Neural-network predictions for materials that may not exist:

Calculations on Sr4Ru2PdSn intermetallic (R-3m) with ML-r²SCAN yield a ρ × λ (worst axis) of 46.1 ×10⁻¹⁶ Ω m². With ML-r²SCAN, we obtain for Co11Ni2Rh3 intermetallic (P4/mmm) a ρ × λ (worst axis) of 10.9 ×10⁻¹⁶ Ω m². Calculations on the tantalum vanadium selenide TaVSe4 (C2/m) with ML-r2SCAN+rVV10 yield a ρ × λ (worst axis) of 354 ×10⁻¹⁶ Ω m². With ML-r²SCAN, we obtain for BaIn2GaRh intermetallic (Imm2) a ρ × λ (worst axis) of 21.2 ×10⁻¹⁶ Ω m². Calculations on BaFe2In2 intermetallic (C2/m) with ML-r²SCAN yield a ρ × λ (worst axis) of 46.5 ×10⁻¹⁶ Ω m². Calculations on Lu6Ni3Pb14 intermetallic (Pmm2) with ML-r²SCAN yield a ρ × λ (worst axis) of 51 ×10⁻¹⁶ Ω m². Calculations on the copper beryllium germanide Cu7BeGe (Cm) with ML-r²SCAN yield a ρ × λ (worst axis) of 11.2 ×10⁻¹⁶ Ω m². Calculations on ZnPd7Cu4 intermetallic (P-1) with ML-r²SCAN yield a ρ × λ (worst axis) of 16.8 ×10⁻¹⁶ Ω m². Calculations on BaTiAl2 intermetallic (Cmcm) with ML-r²SCAN yield a ρ × λ (worst axis) of 77 ×10⁻¹⁶ Ω m². Calculations on NiY2Ge (Cmcm) with ML-r²SCAN yield a ρ × λ (worst axis) of 84 ×10⁻¹⁶ Ω m². With ML-r²SCAN, we obtain for Ba6Al6CoSn8Pt6 (P-62m) a ρ × λ (worst axis) of 62 ×10⁻¹⁶ Ω m². With ML-r2SCAN+rVV10, we obtain for Ba9BiTe2P3I5 (P-3) a ρ × λ (worst axis) of 425 ×10⁻¹⁶ Ω m². With ML-r2SCAN+rVV10, we obtain for BaPd2Zn3 intermetallic (Cmcm) a ρ × λ (worst axis) of 26.2 ×10⁻¹⁶ Ω m². Calculations on the titanium yttrium silicide Ti6YSi2 (P-62m) with ML-r²SCAN yield a ρ × λ (worst axis) of 48.9 ×10⁻¹⁶ Ω m². Calculations on Te2Pt4AsAl3 (P-4m2) with ML-r²SCAN yield a ρ × λ (worst axis) of 82 ×10⁻¹⁶ Ω m². Calculations on the titanium vanadium palladium oxide Ti4V2Pd3O3 (P6_322) with ML-r²SCAN yield a ρ × λ (worst axis) of 37.1 ×10⁻¹⁶ Ω m². Calculations on ordered Zr0.5Ti0.5Rh3 (P4/mmm) with ML-r²SCAN yield a ρ × λ (worst axis) of 8.5 ×10⁻¹⁶ Ω m². With ML-r²SCAN, we obtain for Cs2La2S3 (P-3m1) a ρ × λ (worst axis) of 188 ×10⁻¹⁶ Ω m². With ML-r²SCAN, we obtain for YGe3Al3 (P21/m) a ρ × λ (worst axis) of 177 ×10⁻¹⁶ Ω m². With ML-r²SCAN, we obtain for CaIrSbSn (C2/m) a ρ × λ (worst axis) of 29.7 ×10⁻¹⁶ Ω m². With ML-r²SCAN, we obtain for Ba2MgGa3 intermetallic (Cm) a ρ × λ (worst axis) of 39.5 ×10⁻¹⁶ Ω m². Calculations on the scandium zirconium nitride ScZr3N (Pmn2_1) with ML-r²SCAN yield a ρ × λ (worst axis) of 44.5 ×10⁻¹⁶ Ω m². With ML-r²SCAN, we obtain for Hf9ZrCu19Ni3 intermetallic (P3m1) a ρ × λ (worst axis) of 31.4 ×10⁻¹⁶ Ω m². Calculations on La3Ga10GePt8 (P31m) with ML-r²SCAN yield a ρ × λ (worst axis) of 40.0 ×10⁻¹⁶ Ω m². With ML-r²SCAN, we obtain for Ba2SrIn2 (C2/m) a ρ × λ (worst axis) of 76 ×10⁻¹⁶ Ω m². With ML-r²SCAN, we obtain for the praseodymium manganese germanide PrMn2Ge2 (I4/mmm) a ρ × λ (worst axis) of 39.5 ×10⁻¹⁶ Ω m². Calculations on In3CaRu intermetallic (C2/m) with ML-r²SCAN yield a ρ × λ (worst axis) of 37.5 ×10⁻¹⁶ Ω m². Calculations on Pb3AsTe2 (C2/c) with ML-r2SCAN+rVV10 yield a ρ × λ (worst axis) of 31.5 ×10⁻¹⁶ Ω m². Calculations on TaB2 (R-3m) with ML-r²SCAN yield a ρ × λ (worst axis) of 7.1 ×10⁻¹⁶ Ω m². Calculations on LaPd3Zn2 intermetallic (P6/mmm) with ML-r²SCAN yield a ρ × λ (worst axis) of 25.7 ×10⁻¹⁶ Ω m². With ML-r²SCAN, we obtain for Ba2Ac4VMo5Au (P-6) a ρ × λ (worst axis) of 80 ×10⁻¹⁶ Ω m². Calculations on Ga3Sn intermetallic (Pmmn) with ML-r²SCAN yield a ρ × λ (worst axis) of 8.7 ×10⁻¹⁶ Ω m².